Calculated results with some random noise added

approximate HSE06 run on monoclinic HfO2 [P21/c], Nb on the Hf sublattice adjacent to substitutional Mg on the Hf site finished: binding energy (positive if they attract) (Mg_Hf(-2) + Nb_Hf(0) → Mg_Hf–Nb_Hf(-2)) = 0.5 eV
approximate HSE06 run on HfZrO4 [Pc], Sc_Hf-Sr_Hf complex, an ordered alloy (remark: the host may rearrange around Sc_Hf–Sr_Hf(+2); the host may rearrange around Sc_Hf–Sr_Hf(+1)) finished: +2/+1 thermodynamic level below the CBM = 5.48 eV
approximate HSE06 run on wurtzite AlN [P63mc], As at a N site (remark: As_N can rearrange into a lower defect) finished: +3/+2 ionization level above the VBM = 0.96 eV
approximate HSE06 run on silicon, one S atom in place of a host Si atom paired with the N_i defect at nearest-neighbour distance finished: binding energy for all-neutral constituents = 1.65 eV